Machine-learning estimates, not calculations

Calculations on interstitial Li next to interstitial N in diamond-cubic Ge (Fd-3m) with surrogate HSE06 yield a complex binding energy (Liᵢ (q = +1) + Nᵢ (q = -1) → (Liᵢ-Nᵢ) (q = 0), energy released on pairing) of 1.05 eV.